formula, method, remark, threshold voltage shift [V]
amorphous SiO2/HfO2 gate stack with 10.9×10¹⁴ cations/cm² in its 50% Ra–50% Sr oxide dipole layer, ML-r²SCAN, a learned potential made the glass; this method failed a lab check; the HfO2 is largely crystalline, -1.20
amorphous SiO2/HfO2 interface modified by an oxide layer of 50 at.% Ag and 50 at.% Ho on a cation basis, ML-r²SCAN, a learned potential made the glass; this method failed a lab check; the HfO2 is largely crystalline, -0.83
amorphous SiO2/HfO2 with an oxide layer of 75% Mg and 25% Te, ML-r²SCAN, a learned potential made the glass; this method failed a lab check; the HfO2 is largely crystalline, -0.40
amorphous SiO2/HfO2 interface modified by an oxide layer of 75 at.% W and 25 at.% Tc on a cation basis, ML-r²SCAN, a learned potential made the glass; this method failed a lab check; the HfO2 is largely crystalline, -0.22
amorphous SiO2/HfO2 with an oxide layer of 50% Mo and 50% Be, ML-r²SCAN, a learned potential made the glass; this method failed a lab check; the HfO2 is largely crystalline, -0.02
amorphous SiO2/HfO2 gate stack with 3.6×10¹⁴ cations/cm² in its 50% Pm–50% Zr oxide dipole layer, ML-r²SCAN, a learned potential made the glass; this method failed a lab check; the HfO2 is largely crystalline, -0.33
amorphous SiO2/HfO2 interface modified by an oxide layer of 75 at.% Ho and 25 at.% Mg on a cation basis, ML-r²SCAN, a learned potential made the glass; this method failed a lab check; the HfO2 is largely crystalline, -0.35
amorphous SiO2/HfO2 interface modified by an oxide layer of 75 at.% Mg and 25 at.% Nd on a cation basis, ML-r²SCAN, a learned potential made the glass; this method failed a lab check; the HfO2 is largely crystalline, -0.42
amorphous SiO2/HfO2 interface modified by an oxide layer of 75 at.% Cs and 25 at.% K on a cation basis, ML-r²SCAN, a learned potential made the glass; this method failed a lab check; the HfO2 is largely crystalline, -2.19
amorphous SiO2/HfO2 with an oxide layer of 50% Po and 50% Hg, ML-r²SCAN, a learned potential made the glass; this method failed a lab check; the HfO2 is largely crystalline, -0.81
amorphous SiO2/HfO2 interface modified by an oxide layer of 75 at.% Tb and 25 at.% Li on a cation basis, ML-r²SCAN, a learned potential made the glass; this method failed a lab check; the HfO2 is largely crystalline, -0.59
amorphous SiO2/HfO2 interface modified by an oxide layer of 50 at.% Gd and 50 at.% Hf on a cation basis, ML-r²SCAN, a learned potential made the glass; this method failed a lab check; the HfO2 is largely crystalline, -0.28
amorphous SiO2/HfO2 interface modified by an oxide layer of 75 at.% Ge and 25 at.% Ga on a cation basis, ML-r²SCAN, a learned potential made the glass; this method failed a lab check; the HfO2 is largely crystalline, -0.01
amorphous SiO2/HfO2 with an oxide layer of 75% Sr and 25% Ce, ML-r²SCAN, a learned potential made the glass; this method failed a lab check; the HfO2 is largely crystalline, -0.91
amorphous SiO2/HfO2 with an oxide layer of 75% Pr and 25% Ag, ML-r²SCAN, a learned potential made the glass; this method failed a lab check; the HfO2 is largely crystalline, -0.79
amorphous SiO2/HfO2 interface modified by an oxide layer of 50 at.% Nd and 50 at.% Sn on a cation basis, ML-r²SCAN, a learned potential made the glass; this method failed a lab check; the HfO2 is largely crystalline, -0.31
amorphous SiO2/HfO2 with an oxide layer of 75% Tb and 25% Nb, ML-r²SCAN, a learned potential made the glass; this method failed a lab check; the HfO2 is largely crystalline, -0.29
amorphous SiO2/HfO2 with an oxide layer of 50% Gd and 50% W, ML-r²SCAN, a learned potential made the glass; this method failed a lab check; the HfO2 is largely crystalline, -0.25
"amorphous SiO2/HfO2 with an oxide layer of 50% Mo and 50% Zr, at 3.6×10¹⁴ cations/cm²", ML-r²SCAN, a learned potential made the glass; this method failed a lab check; the HfO2 is largely crystalline, -0.18
a-SiO2/a-HfO2 interface with SmO_x interlayer, ML-r²SCAN, a learned potential made the glass; this method failed a lab check; the HfO2 is largely crystalline, -0.49
amorphous SiO2/HfO2 gate stack with 10.9×10¹⁴ cations/cm² in its 50% Sm–50% Sr oxide dipole layer, ML-r²SCAN, a learned potential made the glass; this method failed a lab check; the HfO2 is largely crystalline, -0.89
amorphous SiO2/HfO2 with an oxide layer of 75% Al and 25% Tm, ML-r²SCAN, a learned potential made the glass; this method failed a lab check; the HfO2 is largely crystalline, 0.03
amorphous SiO2/HfO2 with a dipole layer of Sm oxide (3.6×10¹⁴ cations/cm²), ML-r²SCAN, a learned potential made the glass; this method failed a lab check; the HfO2 is largely crystalline, -0.49
amorphous SiO2/HfO2 gate stack with 3.6×10¹⁴ cations/cm² in its 50% La–50% V oxide dipole layer, ML-r²SCAN, a learned potential made the glass; this method failed a lab check; the HfO2 is largely crystalline, -0.39